Machine-learning estimates, not calculations

Calculations on substitutional Fe on the Zr sublattice diffusing with a Zr vacancy carrying total charge 0 in monoclinic ZrO2 with ML-predicted HSE06 yield a migration barrier of 2.96 eV.

Calculations on W on interstitial sites in the +1 charge state in InP (zinc-blende) with surrogate r2SCAN yield a kinetic barrier to long-range diffusion of 0.98 eV.

With ML-r2SCAN, we obtain for Ru interstitial, q = +1 in HfO2 in Pca21 (polar orthorhombic) a hopping barrier for long-range diffusion of 2.5 eV.

Calculations on vanadium migration by the interstitial mechanism in ZnS in F-43m (zinc-blende, charge +2) with estimated DFT-r2SCAN yield a migration barrier of 1.26 eV.